Formula	Symmetry	Case	Theory	γ_surf [J m⁻²]
Co25Si9	P-3	(10-10) surface	ML-r²SCAN	2.26